These calculated values have been blurred a little, so none is exact.

Density functional theory with approximate r2SCAN puts the shift in band alignment of GaP with respect to silicon for substitutional Pb on the Si site at the GaP/Si(001) interface (0.84×10¹⁴ per cm²) at about 0.06 eV.
Q: What is the approximate r2SCAN ideal work of separation with unrelaxed surfaces for a crystalline Zr3TiC4 gate electrode on a-ZrO2 (remark: a learned potential made the glass)? A: about 2.41 J m⁻².
Note that the approximate PBE0 acceptor ionization energy (0/-) for Hf on Ge's site next to a vacancy of Ge in α-quartz GeO2 (P3121) is 3.50 eV.
The approximate r2SCAN prediction for the metastable acceptor ionization energy (0/-) of a pair made of substitutional carbon on the oxygen site and interstitial lithium (C(O)–Li(i)) in beta-gallium oxide (C2/m, #12) is 2.49 eV.
For the metastable acceptor level (0/-) below E_c of Ge on Zr's site next to Sr on Zr's site in monoclinic ZrO2 (P21/c) (remark: the host may rearrange around Ge_Zr–Sr_Zr(0)), approximate HSE06 yields about 3.45 eV.
The approximate r2SCAN value of the upper limit on E_mig for 3D diffusion for copper hopping between interstitial positions in zircon-type hafnium silicate (I4_1/amd, #141, +2 charge state, unpaired electrons: 1) is about 2.4 eV.
If you need the donor ionization energy (+/0) for a pair made of substitutional carbon on the nitrogen site and substitutional hafnium on the silicon site (C(N)–Hf(Si)) in β-silicon nitride (P6_3/m, #176), approximate HSE06 gives 4.4 eV.
Evaluating the electron barrier height for Ag3Sn on c-BN(110) (remark: this method failed its lab check) with approximate r2SCAN with HSE06 band edges gives 1.97 eV.
The entry for a pair made of substitutional aluminum on the hafnium site and substitutional titanium on the hafnium site (Al(Hf)–Ti(Hf)) in baddeleyite-type hafnium oxide records the approximate HSE06 binding energy (neutral pair from neutral constituents, positive if bound) as 0.4 eV.
We report the approximate r2SCAN transition level (2+/0) above E_v for Al on Zn's site next to Al on Zn's site in zinc-blende ZnS (F-43m) as about 2.5 eV.
As for La on Zr's site in HfZrO4 (Pc, an ordered alloy) (remark: the host may rearrange around La_Zr(+1); the host may rearrange around La_Zr(+2)), the double donor level (2+/+) below E_c with approximate HSE06 comes out at 4.92 eV.
For reference, the approximate PBE0 triple donor level (3+/2+) above E_v for a pair made of substitutional hafnium on the silicon site and substitutional sulfur on the oxygen site (Hf(Si)–S(O)) in alpha-quartz silica (P3_221, #154) (remark: Hf_Si–S_O(+3) may not be converged; the host may rearrange around Hf_Si–S_O(+2)) is 1.81 eV.
We consider the triclinic HfZrO4(001) [baddeleyite (001)]/GeSe(001) interface, for which the approximate r2SCAN+rVV10 with HSE06 band edges conduction band offset (HfZrO4 relative to GeSe) is 0.84 eV.
The approximate r2SCAN value of the donor level (+/0) above E_v for S on O's site next to W on Hf's site in monoclinic HfO2 (P21/c) (remark: a level of S_O–W_Hf may be missing) is 2.9 eV.
For β-AlxIn1−xGaO3 (x = 0.75)/β-AlGaO3, strained to β-Ga2O3 (001) (remark: this method failed a lab check: barrier for holes), the approximate dielectric-dependent hybrid + SOC valence band offset (β-Al0.75In0.25GaO3 relative to β-AlGaO3) is about 0.1 eV.
Question: For a pair made of substitutional fluorine on the oxygen site and interstitial hydrogen (F(O)–H(i)) in HZO (Pc, #7, an ordered alloy), what is the transition level (2+/0) above E_v in approximate HSE06? Answer: about 3.30 eV.
Approximate r2SCAN predicts the 3D migration energy barrier E_m for helium hopping between interstitial positions in rock-salt titanium carbide (Fm-3m, #225) to be about 1.02 eV.
The entry for zirconium in cobalt at 450 K records the approximate r2SCAN segregation energy at the most favorable site as about -1.74 eV.
